Estimated by a model fitted to DFT

1. LaRu2(111) (Fd-3m) on a Ta2C(0001) (P-3m1) substrate: ML-r2SCAN+rVV10 ideal work of separation (W_sep) 3.29 J/m2
2. YSi2(11-20) (P6/mmm) on a FeRh(100) (Pm-3m) substrate: ML-r2SCAN+rVV10 ideal work of separation (W_sep) 3.1 J/m2
3. Cr3C(010) (Pnma) on a V(110) (Im-3m) substrate: ML-r2SCAN+rVV10 ideal work of separation (W_sep) 5.78 J/m2
4. MgF2(110) (P4_2/mnm) on a Te2O5(001) (P2_1) substrate: ML-r2SCAN+rVV10 ideal work of separation (W_sep) 0.77 J/m2
5. Nb4O5(100) (P4_2/nmc) on a ZrIr3(100) (Pm-3m) substrate: ML-r2SCAN+rVV10 ideal work of separation (W_sep) 4.53 J/m2
6. BaNbO3(100) (Pm-3m) on a LiCl(100) (Fm-3m) substrate: ML-r2SCAN+rVV10 (remark: this method failed a lab check: work of separation) ideal work of separation (W_sep) 0.83 J/m2
7. Mo(100) (Im-3m) on a MgS(100) (Fm-3m) substrate: ML-r2SCAN+rVV10 (remark: this method failed a lab check: work of separation) ideal work of separation (W_sep) 1.82 J/m2
8. P63/mcm Ti5Si3(10-10) on Cmc21 Si2N2O(110): ML-r2SCAN+rVV10 (remark: this method failed a lab check: work of separation) ideal work of separation (W_sep) 2.9 J/m2
9. Fm-3m NiSi2(111) on F-43m BeSe(110): ML-r2SCAN+rVV10 (remark: this method failed a lab check: work of separation) ideal work of separation (W_sep) 0.46 J/m2
10. CoPt(001) (P4/mmm) on a TiIr3(110) (Pm-3m) substrate: ML-r2SCAN+rVV10 ideal work of separation (W_sep) 5.25 J/m2
11. Pd2B(101) (Pnnm) on an YSi2(101) (I4_1/amd) substrate: ML-r2SCAN+rVV10 ideal work of separation (W_sep) 2.72 J/m2
12. BP(100) (F-43m) on a PbTe(110) (Fm-3m) substrate: ML-r2SCAN+rVV10 ideal work of separation (W_sep) 0.9 J/m2
13. Mo3Ge(110) (Pm-3n) on a NbTe4(100) (P4/mcc) substrate: ML-r2SCAN+rVV10 ideal work of separation (W_sep) 2.7 J/m2
14. Im-3m Fe(111) on Fm-3m Al(100): ML-r2SCAN+rVV10 ideal work of separation (W_sep) 3.98 J/m2
15. Ti2AlC(0001) (P6_3/mmc) on a VB(010) (Cmcm) substrate: ML-r2SCAN+rVV10 ideal work of separation (W_sep) 5.37 J/m2
16. P42/mnm IrO2(110) on F-43m YNiBi(110): ML-r2SCAN+rVV10 (remark: this method failed a lab check: work of separation) ideal work of separation (W_sep) 3.08 J/m2
17. Fd-3m Ge(110) on I4/mmm Sm2O2Te(103): ML-r2SCAN+rVV10 ideal work of separation (W_sep) 0.95 J/m2
18. Tc(0001) (P6_3/mmc) on a TbMg(110) (Pm-3m) substrate: ML-r2SCAN+rVV10 ideal work of separation (W_sep) 3.22 J/m2
19. CaTe(100) (Fm-3m) on a NbRuSb(110) (F-43m) substrate: ML-r2SCAN+rVV10 ideal work of separation (W_sep) 1.02 J/m2
20. Nb3Ge(100) (Pm-3n) on a LaNi2(100) (Fd-3m) substrate: ML-r2SCAN+rVV10 ideal work of separation (W_sep) 3.87 J/m2
21. Al(111) (Fm-3m) on a LaZn5(11-21) (P6/mmm) substrate: ML-r2SCAN+rVV10 ideal work of separation (W_sep) 2.01 J/m2
22. Ag(001)/LiYF4(101) interface: ML-r2SCAN+rVV10 (remark: this method failed a lab check: a work of adhesion's change between two substrates) separation work 0.4 J/m2
23. P63/mmc Ru2B3(10-12) on I41/a BaMoO4(101): ML-r2SCAN+rVV10 (remark: this method failed a lab check: work of separation) ideal work of separation (W_sep) 1.25 J/m2
24. Cmmm BiTi8O7(010) on Fd-3m MgIn2S4(100): ML-r2SCAN+rVV10 (remark: this method failed a lab check: work of separation) ideal work of separation (W_sep) 1.25 J/m2
25. VB(001) (Cmcm) on a PrMg2(111) (Fd-3m) substrate: ML-r2SCAN+rVV10 ideal work of separation (W_sep) 3.09 J/m2
26. RhSi(110) (P2_13) on a CuInS2(110) (I-42d) substrate: ML-r2SCAN+rVV10 (remark: this method failed a lab check: work of separation) ideal work of separation (W_sep) 1.19 J/m2
27. HfMo2(110) (Fd-3m) on a Hf5Si3(10-10) (P6_3/mcm) substrate: ML-r2SCAN+rVV10 ideal work of separation (W_sep) 5.61 J/m2
28. Hf3Al3C5(0001) (P6_3/mmc) on a ThRh3(100) (Pm-3m) substrate: ML-r2SCAN+rVV10 ideal work of separation (W_sep) 4.79 J/m2
29. FeAl3Si2(001) (Pbcn) on a ScS(100) (Fm-3m) substrate: ML-r2SCAN+rVV10 ideal work of separation (W_sep) 1.43 J/m2
30. NbSi2(10-11) (P6_222) on a Ru(0001) (P6_3/mmc) substrate: ML-r2SCAN+rVV10 ideal work of separation (W_sep) 4.76 J/m2
31. I4/mcm W5Si3(100) on Pm-3m ScPt(110): ML-r2SCAN+rVV10 ideal work of separation (W_sep) 2.39 J/m2
32. ZnTe(110) (F-43m) on a BeO(10-10) (P6_3mc) substrate: ML-r2SCAN+rVV10 ideal work of separation (W_sep) 0.46 J/m2